Estimated by a model fitted to DFT

We ran ML-estimated r2SCAN+rVV10 on the tetragonal MnIr(101)/orthorhombic ScSi(001) interface and found that its work of separation is 3.31 J/m².
When the tetragonal TiH2(112)/body-centered cubic Nb(110) interface is calculated with ML-estimated r2SCAN+rVV10, the work of separation is 2.92 J/m².
When the face-centered cubic Rh(110)/hexagonal Ru(10-10) interface is calculated with ML-estimated r2SCAN+rVV10, the work of separation is 4.81 J/m².
We ran ML-estimated r2SCAN+rVV10 on the cubic Nb3Pt(100)/face-centered cubic Rh(100) interface and found that its work of separation is 5.9 J/m².
We ran ML-estimated r2SCAN+rVV10 on the cubic Ca(100)/defect chalcopyrite ZnIn2Se4(100) interface (remark: this method failed a lab check: work of separation) and found that its work of separation is 2.58 J/m².
We ran ML-estimated r2SCAN+rVV10 on the delafossite PtCoO2(0001)/hexagonal MoSe2(0001) interface (remark: this method failed a lab check: work of separation) and found that its work of separation is 2.38 J/m².
We ran ML-estimated r2SCAN+rVV10 on the tetragonal Nd2O2Te(103)/cubic ZrO2(110) interface and found that its work of separation is 1.32 J/m².
When the orthorhombic TaNi3(001)/face-centered cubic Pb(111) interface is calculated with ML-estimated r2SCAN+rVV10, the work of separation is 2.63 J/m².
We ran ML-estimated r2SCAN+rVV10 on the tetragonal Sn(110)/rhombohedral RbHoSe2(10-14) interface (remark: this method failed a lab check: work of separation) and found that its work of separation is 0.53 J/m².
When Bi(0001) on SrMoO4(112) (scheelite structure) is calculated with ML-estimated r2SCAN+rVV10 (remark: this method failed a lab check: a work of adhesion's change between two substrates), the work of separation is 0.34 J/m².
When the orthorhombic RuB2(100)/α-V3S(101) interface is calculated with ML-estimated r2SCAN+rVV10, the work of separation is 3.7 J/m².
We ran ML-estimated r2SCAN+rVV10 on the hexagonal ZrB2(0001)/tetragonal Ni2B(211) interface and found that its work of separation is 5.09 J/m².
When the α-W(110)/tetragonal CsAgO(110) interface is calculated with ML-estimated r2SCAN+rVV10 (remark: this method failed a lab check: work of separation), the work of separation is 0.72 J/m².
We ran ML-estimated r2SCAN+rVV10 on the orthorhombic Mo2C(111)/orthorhombic Si2N2O(110) interface (remark: this method failed a lab check: work of separation) and found that its work of separation is 2.31 J/m².
When the Rh(111)/anti-anatase-type Mo2N(101) interface is calculated with ML-estimated r2SCAN+rVV10 (remark: this method has passed no lab check, and failed one on pairs that react), the work of separation is 4.11 J/m².
We ran ML-estimated r2SCAN+rVV10 on the hexagonal LaCu2(0001)/rutile-type RuO2(101) interface and found that its work of separation is 3.46 J/m².
We ran ML-estimated r2SCAN+rVV10 on the high-temperature BaGeO3(001)/orthorhombic TaVO5(100) interface and found that its work of separation is 0.29 J/m².
When the Ba(110)/molybdite-type MoO3(100) interface is calculated with ML-estimated r2SCAN+rVV10 (remark: this method failed a lab check: a work of adhesion's change between two substrates), the work of separation is 3.84 J/m².
When R-3c Ni3C(10-14) on Pnma Ca3SiO(100) is calculated with ML-estimated r2SCAN+rVV10 (remark: this method failed a lab check: work of separation), the work of separation is 2.5 J/m².
We ran ML-estimated r2SCAN+rVV10 on the orthorhombic PtGe2(010)/high-temperature BaSiO3(001) interface (remark: this method failed a lab check: work of separation) and found that its work of separation is 0.95 J/m².
When the cubic YH2(111)/L12 TmIn3(110) interface is calculated with ML-estimated r2SCAN+rVV10, the work of separation is 1.48 J/m².
We ran ML-estimated r2SCAN+rVV10 on the hexagonal WC(11-20)/hexagonal Ru7B3(0001) interface and found that its work of separation is 5.38 J/m².
We ran ML-estimated r2SCAN+rVV10 on the orthorhombic HfTe5(021)/WC-type ZrTe(10-11) interface and found that its work of separation is 1.55 J/m².
We ran ML-estimated r2SCAN+rVV10 on the orthorhombic WP2(010)/hexagonal Dy(0001) interface and found that its work of separation is 3.51 J/m².